Surrogate-model predictions

ML-HSE run on rutile TiO2 (P42/mnm), complex formed by Sr replacing Ti and Mn replacing Ti (remark: shallow levels aren't counted) finished: transition level above valence band (+1/-1) = 0.69 eV
ML-HSE run on monoclinic HfO2 (P21/c), In on Hf's site next to interstitial Cr (remark: shallow levels aren't counted) finished: transition level above valence band (+1/0) = 3.07 eV
ML-predicted HSE run on cubic Y2O3, complex formed by Te replacing O and Hf replacing Y (remark: shallow levels aren't counted) finished: transition level above valence band (0/-1) = 5.1 eV
ML-HSE run on zircon-type HfSiO4, complex formed by Ti replacing Hf and Sn replacing Si (remark: shallow levels aren't counted) finished: transition level above valence band (+1/0) = 0.24 eV